Estimates, from a fitted model

The ML-estimated band gap of KSc0.7La0.3Cr2O8 equals 2.3 eV. Moreover, Zn<sub>0.6</sub>Fe<sub>0.4</sub>S has an ML-estimated optical dielectric constant of 6.6.